Properties predicted by machine learning (not simulated directly)

When amorphous As41Te59 is calculated with an ML model of a learned potential, the density is 5.45 g/cm³. We ran an ML model of a learned potential on a-Ge-S-Si-Te-Se (27 at.% S, 21 at.% Si, 16 at.% Te and 6 at.% Se, balance Ge) and found that its density is 3.47 g/cm³. When amorphous Si68Y27Al5 oxide is calculated with an ML model of a learned potential, the density is 3.03 g/cm³. When a-Se-Te-Sb-Ge (30 at.% Te, 16 at.% Sb and 5 at.% Ge, balance Se) is calculated with an ML model of a learned potential, the density is 5.11 g/cm³. When amorphous Si90Mg10 oxynitride with 21% N is calculated with an ML model of a learned potential, the density is 2.47 g/cm³. When amorphous gallium titanium oxide (Ga0.76Ti0.24O1.62) is calculated with an ML model of a learned potential, the density is 4.34 g/cm³. We ran an ML model of a learned potential on a-SrSiON (27.3 at.% Sr, 18.2 at.% Si, 36 at.% O and 18.5 at.% N) and found that its density is 3.95 g/cm³. When amorphous Sb32Te28Se40 is calculated with an ML model of a learned potential, the density is 5.50 g/cm³. We ran an ML model of a learned potential on a-SiAlYON (20.2 at.% Si, 15.4 at.% Al, 1.1 at.% Y, 59.5 at.% O and 3.8 at.% N) and found that its density is 2.59 g/cm³. We ran an ML model of a learned potential on amorphous magnesium tantalum silicon oxide (Ta/(Mg+Ta+Si) = 0.19, Si/(Mg+Ta+Si) = 0.1) and found that its density is 4.44 g/cm³. When a-SiAlON (28.9 at.% Si, 6.8 at.% Al, 57.3 at.% O and 7.1 at.% N) is calculated with an ML model of a learned potential, the density is 2.39 g/cm³. We ran an ML model of a learned potential on amorphous Si70Al17Sc13 oxynitride with 5% N and found that its density is 2.48 g/cm³. We ran an ML model of a learned potential on amorphous Ga25As4Te71 and found that its density is 5.34 g/cm³. When amorphous silicon aluminum lanthanum oxide (Al/(Si+Al+La) = 0.39, La/(Si+Al+La) = 0.19) is calculated with an ML model of a learned potential, the density is 3.34 g/cm³. We ran an ML model of a learned potential on amorphous lanthanum aluminum silicon oxide (Al/(La+Al+Si) = 0.29, Si/(La+Al+Si) = 0.15) and found that its density is 4.94 g/cm³. We ran an ML model of a learned potential on amorphous Sb90Ta10 oxide and found that its density is 4.67 g/cm³. When a-Se-As-Si (30 at.% As and 5 at.% Si, balance Se) is calculated with an ML model of a learned potential, the density is 4.05 g/cm³. We ran an ML model of a learned potential on a-Te-Ge-Se-As (23 at.% Ge, 17 at.% Se and 6 at.% As, balance Te) and found that its density is 5.02 g/cm³. We ran an ML model of a learned potential on amorphous As96Ti4 oxide and found that its density is 3.54 g/cm³. When amorphous lanthanum aluminum silicon tantalum oxide (Al/(La+Al+Si+Ta) = 0.29, Si/(La+Al+Si+Ta) = 0.16, Ta/(La+Al+Si+Ta) = 0.11) is calculated with an ML model of a learned potential, the density is 5.19 g/cm³. We ran an ML model of a learned potential on a-Te-Se-Ge (37 at.% Se and 14 at.% Ge, balance Te) and found that its density is 4.92 g/cm³. When amorphous lanthanum silicon aluminum oxide (Si/(La+Si+Al) = 0.33, Al/(La+Si+Al) = 0.28) is calculated with an ML model of a learned potential, the density is 4.24 g/cm³. We ran an ML model of a learned potential on a-Te-As-Ge-Sb (36 at.% As, 10 at.% Ge and 5 at.% Sb, balance Te) and found that its density is 5.30 g/cm³. When a-Te-As-Si (14 at.% As and 11 at.% Si, balance Te) is calculated with an ML model of a learned potential, the density is 5.20 g/cm³.